Rough figures, taken from calculations and perturbed at random.

Density functional theory with approximate r²SCAN+rVV10 with HSE06 band edges puts the conduction band offset (WSSe relative to Mo₀.₂₅W₀.₇₅S₂) for 1L-WSSe/1L-Mo₀.₂₅W₀.₇₅S₂ at 0.67 eV.
For a Sr₃Ca electrode on Al₂O₃ (remark: a learned potential made the glass), the approximate DFT-r2SCAN work of separation W_sep without relaxation is 2.41 J/m^2.
Our approximate DFT-HSE06 estimate of the trap level Et − Ev (+2/+1) for a Si–Ta defect pair (SiZr–TaZr) in m-zirconia is 1.00 eV.
Result for 1L-SnS/1L-MoSeS, approximate r²SCAN+rVV10 with HSE06 band edges level, conduction band offset (SnS relative to MoSeS): about 1.18 eV.
The predicted E_bind (positive means attraction) for neutral pair from neutral constituents for a B–Ga defect pair (BAl–GaAl) in aluminum nitride, using approximate DFT-HSE06, is -0.5 eV.
The approximate DFT-r2SCAN prediction for the solute–vacancy pair binding energy (negative = repulsive) of migration of the Ag_Ni–V_Ni pair in nickel is 0.25 eV.
System: a Fe–Sn defect pair (FeGa–SnGa) in monoclinic gallium oxide; functional: approximate DFT-HSE06; E_bind (positive means attraction) for neutral pair from neutral constituents: about 1.33 eV.
In the approximate DFT-HSE06 description of a Be–S defect pair (BeC–SC) in diamond (carbon), the E_bind (positive means attraction) for (Be_C–S_C)[0] from Be_C[-2] + S_C[+2] is 6.49 eV.
[approximate DFT-r2SCAN] The (0 0 1) in-plane migration barrier (upper bound) for Ge migration by the vacancy mechanism in NiSi (Pnma, orthorhombic, on Ni's site, paired with a vacancy of Ni) is about 2.31 eV.
Our approximate r²SCAN (VASP, on a learned potential's structure, cutoff ev: 450, mesh ang: 32) estimate of the mean segregation energy ΔE_seg per point defect for a Σ5(210) grain boundary in Ir with substitutional Cl at the loose site is about -2.5 eV.
In the case of a vacancy of F next to a vacancy of F in CaF2 (Fm-3m), the E_bind (positive means attraction) for neutral pair from neutral constituents from approximate DFT-HSE06 is about 0.8 eV.
As for migration of the Ga_W–V_W pair in tungsten, the solute–vacancy pair binding energy (negative = repulsive) with approximate DFT-r2SCAN comes out at 0.4 eV.
